These calculated values have been blurred a little, so none is exact.

The approximate r2SCAN (VASP, relaxed) result for the change in n-type Schottky barrier height of the Sb dopant occupying Si site 4 in plane 2 of an amorphous Co₀.₅₀Si₀.₅₀ contact to Si (1 Co and 4 Si nearest neighbors, sample 2) is about -0.32 eV.
The approximate HSE06+SOC number for the change in n-type Schottky barrier height of B at film void site 3 (neighbors Ti ×3, Ge ×4, Si ×1) in a-Ti₀.₅₀(Si,Ge)0.50/Si₀.₅Ge₀.₅ contact stack sample #16 is 0.1 eV.
[approximate r2SCAN (VASP, relaxed, spin orbit: False)] The change in n-type Schottky barrier height for an amorphous Ti₀.₅₀Si₀.₅₀ contact on Si (sample 25) with Sn at void site 2 of the film, next to 2 Ti and 7 Si atoms is about 0.1 eV.
Turning to sample 3 of the contact of amorphous Ni₀.₅₀Si₀.₅₀ on silicon with Si replaced by C at plane 1, site 1 (4 Si neighbours), the approximate HSE06+SOC change in n-type Schottky barrier height amounts to about -0.2 eV.
In this work, the change in n-type Schottky barrier height for Sn for Si in plane 4 (site 1, with 4 Si as neighbours) at a contact of amorphous Mo0.33Si0.67 on Si, sample 3 at the approximate HSE06+SOC level is about -0.13 eV.
For B for Si in plane 1 (site 1, with 1 Ti and 4 Si as neighbours) at a contact of amorphous Ti0.50Si0.50 on Si, sample 23, the change in n-type Schottky barrier height expected from approximate r2SCAN (VASP, relaxed, k points: 4) is 0.20 eV.
Approximate HSE06+SOC change in n-type Schottky barrier height for As for Si in plane 5 (site 1, with 4 Si as neighbours) at a contact of amorphous Ti0.50Si0.50 on Si, wide sample 1: -0.56 eV.
For a system consisting of sample 3 of the contact of amorphous Ti₀.₅₀Si₀.₅₀ on silicon with Si replaced by As at plane 4, site 1 (4 Si neighbours), the approximate r2SCAN (Ansatz, on VASP's structure, k points: 4) change in n-type Schottky barrier height is about -0.39 eV.
Going by approximate r2SCAN (VASP, relaxed), the change in n-type Schottky barrier height for the C dopant occupying Si site 3 in plane 1 of an amorphous Ti₀.₅₀Si₀.₅₀ contact to Si (4 Ti and 2 Si nearest neighbors, sample 7) should be about -0.05 eV.
Within the approximate r2SCAN (Ansatz, on VASP's structure) approximation, the change in n-type Schottky barrier height for the gallium dopant replacing germanium at site 3 of atomic plane 4 (coordinated by 1 Ge and 3 Si) at the interface between Si₀.₅Ge₀.₅ and amorphous Ti₀.₅₀(Si,Ge)0.50, sample 4 takes the value about 0.46 eV.
